{"compound": "a-Se0.63As0.33S0.04", "method": "ML-r²SCAN+rVV10", "remark": "a learned potential made the glass", "Young's modulus [GPa]": 14.2}
{"compound": "amorphous Fe0.78Co0.14B0.08 alloy", "method": "ML-r2SCAN", "remark": "a learned potential made the glass; the modulus is about 15% above a fully relaxed glass's", "Young's modulus [GPa]": 154}